Estimates, from a fitted model

Columns: ML-estimated band gap [eV]; ML-estimated highest phonon frequency [cm⁻¹]; ML-estimated Debye characteristic temperature [kelvins]; ML-estimated Young's modulus E [GPa]; ML-estimated formation enthalpy [eV/atom]
Cd1 P4 Si2 Zn1, 2.21 495 410 120 -0.35
K0.08Rb0.92PSe3, 2.08 458 140 18 -0.67
Li4.05Fe0.95TeO6, 2.60 712 560 150 -1.9
Dy4 O4 Te4 Ti1, 0.15 545 230 73 -2.6
Hg1 N2 Si1, 2.58 1010 400 200 -0.42
Ag3 Cd2 Ga3 S8, 2.42 376 240 55 -0.66
Ca1 Cl4 Zn1, 6.38 316 220 26 -2.1
Cu1 Fe3 O5, 1.39 685 480 150 -1.5